Estimates, from a fitted model

Similarly, the ML-estimated shear modulus of hafnium dinitride (HfN2) is 190 GPa.

Similarly, the ML-estimated shear modulus of MgFe2B2 is 93 GPa.